Rough figures, taken from calculations and perturbed at random

ferroelectric orthorhombic HfO2, Y_Hf-V_O complex; approximate HSE06; binding energy (Fermi level at mid-gap) 0.72 eV
4H-SiC [P63mc], N occupying one C site next to the Al-on-Si substitution; approximate HSE06; stabilization energy of the pair in Al_Si(-1) + N_C(+1) → Al_Si–N_C(0) 1.05 eV